According to ML-r2SCAN+rVV10, titanium trialuminide (001) deposited on Ca$_4$As$_2$O (001) (remark: this method failed a lab check) has a work per unit area to separate the interface into two free surfaces of 1.23 J/m2.
At the ML-r2SCAN+rVV10 level, zirconium monotelluride (10-11) deposited on Ti$_6$O (0001) (remark: this method failed a lab check) shows a work per unit area to separate the interface into two free surfaces of 3.04 J/m2.
According to ML-r2SCAN+rVV10, PdHg (110) deposited on ruthenium aluminide (100) (remark: this method failed a lab check) has a work per unit area to separate the interface into two free surfaces of 3.57 J/m2.
According to ML-r2SCAN+rVV10, Fm-3m Co(100) on I-42m Cu2WS4(001) (remark: this method failed a lab check) has a work per unit area to separate the interface into two free surfaces of 1.32 J/m2.
According to ML-r2SCAN+rVV10, Fm-3m ScS(100) on Fd-3m ZnGa2O4(110) (remark: this method failed a lab check) has a work per unit area to separate the interface into two free surfaces of 1.84 J/m2.
At the ML-r2SCAN+rVV10 level, strontium peroxide (001) deposited on Ba$_2$ZrO$_4$ (001) (remark: this method failed a lab check) shows a work per unit area to separate the interface into two free surfaces of 0.54 J/m2.
At the ML-r2SCAN+rVV10 level, zinc gallium selenide (100) deposited on silver bromide (100) (remark: this method failed a lab check) shows a work per unit area to separate the interface into two free surfaces of 0.29 J/m2.
At the ML-r2SCAN+rVV10 level, RbHoSe$_2$ (0001) deposited on strontium metasilicate (11-1) (remark: this method failed a lab check) shows a work per unit area to separate the interface into two free surfaces of 0.35 J/m2.